According to ML-r²SCAN with HSE06 band edges, Ru2Si on β-Ga2O3(001) (remark: this method failed a lab check) has an electron injection barrier of 0.60 eV.
According to ML-RPBE, a (010)-oriented NbCr surface (space group Cmmm) has a DFT-RPBE CO adsorption energy of -2.11 eV.
At the ML-r2SCAN level, Hf2Zr2In2NiPd (space group P4/mmm) shows a formation energy of -0.43 eV atom⁻¹.
According to ML-r2SCAN, In4Ge3MoPtRh3 (space group Pm) has an estimated band gap of 0.00 eV.
According to ML-GW (G₀W₀@r²SCAN), CsAgS (space group P4/nmm) has an estimated band gap of 2.19 eV.
According to ML-r²SCAN+rVV10, LiBaSbF6 (space group P312) has a formation energy of -3.19 eV atom⁻¹.
At the ML-r2SCAN level, a (010)-oriented AcSeS surface (space group Pnma) (from the bulk band edges) shows an E_vac − E_VBM of 4.77 eV.
At the ML-r²SCAN+rVV10 level, non-crystalline ZrO2-La2O3-HfO2 (molar ratio 45.8:20.5:33.7) (remark: a learned potential made the glass) shows a modulus of elasticity of 114 GPa.
According to ML-r²SCAN+rVV10, Cs3Rb2AuBi2 (space group R-3m) has a formation energy of -0.55 eV atom⁻¹.
At the ML-r²SCAN+rVV10 level, Si16H13BrOS (space group Cc) shows a hole effective mass m_h* of 2.97 m_e.
According to ML-r2SCAN, a stack with a mixed oxide of neodymium (50%) and phosphorus (50%) between amorphous SiO2 and amorphous HfO2 (remark: a learned potential made the glass; this method failed a lab check; the HfO2 is largely crystalline) has a ΔVt of -0.439 V.
According to ML-HSE06, O_F in BaMgAsF (space group P4/nmm) (remark: further charges may be stable) has a trap level E_t − E_v (0/1-) of 0.14 eV.